Q: What does ML-DFT (r2SCAN) give for CN (space group P-6m2, hexagonal) (300 K)?
A: The median group velocity v_g of the heat carriers is 7.00 km s⁻¹.